Estimated by a model fitted to DFT

fcc Pt(111)/tetragonal NbTe4(111) interface by ML-r2SCAN+rVV10 → work of separation 2.1 J/m²
Rh(001)/YF3(010) (β-YF3 type) interface by ML-r2SCAN+rVV10 (remark: this method failed a lab check: a work of adhesion's change between two substrates) → work of separation 0.6 J/m²
Al(001)/Sr-terminated SrHfO3(101) (orthorhombic perovskite type) interface by ML-r2SCAN+rVV10 (remark: this method failed a lab check: a work of adhesion's change between two substrates) → work of separation 1.1 J/m²
cubic InAs(100)/PbFCl-type NdSF(001) interface by ML-r2SCAN+rVV10 → work of separation 0.4 J/m²
bcc Mo(111)/paraelectric BaAl2O4(0001) interface by ML-r2SCAN+rVV10 (remark: this method failed a lab check: work of separation) → work of separation 1.7 J/m²
monoclinic Ta2O5(100)/orthorhombic SrCaSi(001) interface by ML-r2SCAN+rVV10 → work of separation 1.2 J/m²
cubic YIr2(100)/cubic ZrMo2(100) interface by ML-r2SCAN+rVV10 → work of separation 6.1 J/m²
antiperovskite Na3OCl(110)/orthorhombic BaZnOS(110) interface by ML-r2SCAN+rVV10 → work of separation 1.2 J/m²
Hf(0001)/OsO2(110) (rutile type) interface by ML-r2SCAN+rVV10 (remark: this method has passed no lab check, and failed one on pairs that react) → work of separation 5.2 J/m²
P63/mmc Pm(0001) on R-3m Ti8C5(0001) by ML-r2SCAN+rVV10 → work of separation 3.4 J/m²
fcc Au(110)/orthorhombic Pd3B(001) interface by ML-r2SCAN+rVV10 → work of separation 2.5 J/m²
Tl(0001)/MgTiO3(10−14) (ilmenite type) interface by ML-r2SCAN+rVV10 (remark: this method failed a lab check: a work of adhesion's change between two substrates) → work of separation 0.5 J/m²
tetragonal VNi3(101)/orthorhombic CaCl2(110) interface by ML-r2SCAN+rVV10 (remark: this method failed a lab check: work of separation) → work of separation 0.8 J/m²
I41/amd Sn(100) on Pm-3m Ti3AlN(110) by ML-r2SCAN+rVV10 → work of separation 3.1 J/m²
trigonal SrMg2N2(10-11)/cubic C(100) interface by ML-r2SCAN+rVV10 → work of separation 1.2 J/m²
tetragonal ZrS(001)/cubic BaF2(110) interface by ML-r2SCAN+rVV10 (remark: this method failed a lab check: work of separation) → work of separation 0.6 J/m²